Machine-learning estimates, not calculations

- Si, cobalt–chromium complex (Co_{i}–Cr_{i}): ML-DFT-HSE06 pairing energy for (Co_{i}–Cr_{i}) (q = +2) formed from Co_{i} (q = +1) + Cr_{i} (q = +1) (energy cost of separating the pair) -0.09 eV
- Si2N2O [Cmc21], Sc on Si's site next to Y on Si's site: ML-DFT-HSE06 pairing energy for neutral defects (energy cost of separating the pair) 0.75 eV
- HfO2 [Pca21], Zr on Hf's site next to interstitial Ni: surrogate DFT-HSE06 pairing energy for neutral defects (energy cost of separating the pair) 0.12 eV
- β-Ga2O3, zirconium–zirconium complex (Zr_{Ga}–Zr_{Ga}): ML-estimated DFT-HSE06 pairing energy for (Zr_{Ga}–Zr_{Ga}) (q = +2) formed from Zr_{Ga} (q = +1) + Zr_{Ga} (q = +1) (energy cost of separating the pair) -0.31 eV
- 4H-SiC, aluminum–manganese complex (Al_{Si}–Mn_{i}): ML-predicted DFT-HSE06 (remark: shallow levels aren't counted) (2+/+) charge transition level below the CBM 2.47 eV
- GaN, diffusion of the Na_{Ga}-V_{Ga} complex, q = -5: ML-DFT-r2SCAN migration barrier 2.19 eV
- θ-Al2O3 [C2/m], barium–indium complex (Ba_{Al}–In_{Al}): ML-predicted DFT-HSE06 (remark: shallow levels aren't counted) (0/-) charge transition level above the VBM 1.67 eV
- ordered Hf0.5Zr0.5O2 [Pc], beryllium–germanium complex (Be_{Zr}–Ge_{Zr}), atomically ordered alloy: ML-predicted DFT-HSE06 pairing energy for (Be_{Zr}–Ge_{Zr}) (q = +2) formed from Be_{Zr} (q = +1) + Ge_{Zr} (q = +1) (energy cost of separating the pair) 0.66 eV
- m-ZrO2, iron–germanium complex (Fe_{Zr}–Ge_{Zr}): ML-predicted DFT-HSE06 (remark: shallow levels aren't counted) (2+/+) charge transition level above the VBM 0.42 eV
- zinc-blende AlAs [F-43m], Lu on Al's site next to interstitial N: ML-DFT-HSE06 pairing energy for neutral defects (energy cost of separating the pair) 0.34 eV
- GaAs, chlorine–sulfur complex (Cl_{As}–S_{As}): ML-estimated DFT-HSE06 pairing energy for neutral defects (energy cost of separating the pair) 0.34 eV
- beta-Si3N4 [P63/m], Y on Si's site next to interstitial O: estimated DFT-HSE06 pairing energy for (Y_{Si}–O_{i}) (q = -2) formed from Y_{Si} (q = -1) + O_{i} (q = -1) (energy cost of separating the pair) 0.21 eV
- bixbyite In2O3, tungsten–potassium complex (W_{In}–K_{i}): ML-predicted DFT-HSE06 (remark: shallow levels aren't counted) (4+/3+) charge transition level above the VBM 2.28 eV
- AlN, magnesium–tellurium complex (Mg_{Al}–Te_{N}): ML-DFT-HSE06 pairing energy for neutral defects (energy cost of separating the pair) 5.49 eV
- rhombohedral LaAlO3, chromium hopping between interstitial positions, q = 0: ML-DFT-r2SCAN migration barrier 1.61 eV
- zircon-type HfSiO4, yttrium substitutional on hafnium adjacent to an interstitial vanadium atom: estimated DFT-HSE06 pairing energy for (Y_{Hf}–vanadium_{i}) (q = +1) formed from Y_{Hf} (q = -1) + vanadium_{i} (q = +2) (energy cost of separating the pair) 1.03 eV
- Ge, beryllium–zinc complex (Be_{Ge}–Zn_{Ge}): surrogate DFT-HSE06 (remark: shallow levels aren't counted) (-/2-) charge transition level above the VBM 0.12 eV
- α-quartz SiO2, arsenic–phosphorus complex (As_{O}–P_{Si}): ML-predicted DFT-HSE06 pairing energy for (As_{O}–P_{Si}) (q = +3) formed from As_{O} (q = +2) + P_{Si} (q = +1) (energy cost of separating the pair) -0.83 eV